Estimates, from a fitted model

Each compound, then its ML-estimated dielectric constant
PbZr$_{0.54}$Ti$_{0.46}$O$_3$: 286
Ba$_{1.94}$Sr$_{0.06}$HoNbCe$_{0.018}$O$_{6.04}$: 39.8
FeBi2O4: 20.5
Sr2Ti(GeO4)2: 20.6
Si$_2$NF$_5$: 3.50
Zn$_6$In$_4$Pb$_3$Se$_{18}$: 13.5
trigonal Sr$_4$NiTa$_4$O$_{15}$ (P$\bar{3}$m1): 26.4
monoclinic Sn$_{0.99}$Hf$_{0.01}$TaF$_7$ (P2$_1$/m): 16.9
cubic RbCl$_{0.8}$Br$_{0.2}$ (Fm$\bar{3}$m): 4.83
MgNb$_2$Al$_2$Sn$_3$O$_{13}$: 26.8
Sr$_2$EuSbO$_6$: 18.0
SrCdO2: 15.4
Hf$_{0.83}$Y$_{0.17}$O$_{1.943}$: 20.7
Ca0.29Sr0.71TiO3 (Pm-3m): 386
MnO$_8$Te$_2$Ti: 22.2
Eu$_2$NiSe$_4$O$_{12}$: 9.9